Estimated by a model fitted to DFT

{"compound": "HfZrO4", "space_group": "Pc", "system": "complex of the P-on-O substitution and Zn on the Zr sublattice at nearest-neighbour separation, an ordered alloy", "method": "estimated HSE06", "remark": "shallow levels aren't counted", "+5/+3 thermodynamic level below the CBM [eV]": 4.12}